# Output of a DFT surrogate (not simulated directly)

BaZnO$_2$(01$\bar{1}$2)/tetragonal BaTiO$_3$(110) heterojunction, lattice match 2; ML-r²SCAN+rVV10 with HSE06 band edges; band offset VBM(film) − VBM(substrate): 0.3 eV